NbOBr2Cl in #113 was studied in ML-r2SCAN+rVV10, where its mean lattice thermal conductivity with one isotope of each element at 300 K by the Boltzmann equation in r2SCAN equals 2.17 W/(m K). Y2Mg3P4 in P2/m (at 300 K) was studied in ML-r²SCAN, where its isotopically pure lattice thermal conductivity equals 4.6 W/(m K). Lu2FeGa3O9 in #185 (temperature: 300) was studied in ML-r²SCAN, where its mean lattice thermal conductivity with one isotope of each element at 300 K by the Boltzmann equation in r2SCAN equals 12.1 W/(m K). Rb2NaP in P63/mmc (at 300 K) was studied in ML-r2SCAN+rVV10, where its isotopically pure lattice thermal conductivity equals 1.05 W/(m K). Within ML-r²SCAN, Rb2Ba2AsPtAu in #15 (at 300 K) is found to have an isotopically pure lattice thermal conductivity of 0.55 W/(m K). Within ML-r²SCAN, CuFIn2Se4 in #42 (at 300 K) is found to have an isotopically pure lattice thermal conductivity of 1.45 W/(m K). Within ML-r²SCAN, Ba4SnO6 in R-3c is found to have a mean lattice thermal conductivity with one isotope of each element at 300 K by the Boltzmann equation in r2SCAN of 2.52 W/(m K). Within ML-r2SCAN+rVV10, LaSbSiO6 in #149 (at 300 K) is found to have an isotopically pure lattice thermal conductivity of 9.5 W/(m K). Within ML-r²SCAN, CdTcO3 in #62 (at 300 K) is found to have an isotopically pure lattice thermal conductivity of 3.3 W/(m K). CaPbTe2 in I41/amd (at 300 K) was studied in ML-r²SCAN, where its isotopically pure lattice thermal conductivity equals 1.99 W/(m K). In7Te2Ir3Se3S9 in P-1 (temperature: 300) was studied in ML-r²SCAN, where its mean lattice thermal conductivity with one isotope of each element at 300 K by the Boltzmann equation in r2SCAN equals 3.20 W/(m K). Within ML-r²SCAN, Ba4Mg7CdSb8O32 in P312 (at 300 K) is found to have an isotopically pure lattice thermal conductivity of 4.8 W/(m K). NpHfN2Te in P21/m was studied in ML-r²SCAN, where its mean lattice thermal conductivity with one isotope of each element at 300 K by the Boltzmann equation in r2SCAN equals 7.9 W/(m K). Ba12Zr3Sb4N8 in #14 (temperature: 300) was studied in ML-r²SCAN, where its mean lattice thermal conductivity with one isotope of each element at 300 K by the Boltzmann equation in r2SCAN equals 0.74 W/(m K). MnAl2O4 in Fd-3m was studied in ML-r²SCAN, where its mean lattice thermal conductivity with one isotope of each element at 300 K by the Boltzmann equation in r2SCAN equals 19.6 W/(m K). LiMgIrH6 in #216 (temperature: 300) was studied in ML-r²SCAN, where its mean lattice thermal conductivity with one isotope of each element at 300 K by the Boltzmann equation in r2SCAN equals 3.8 W/(m K).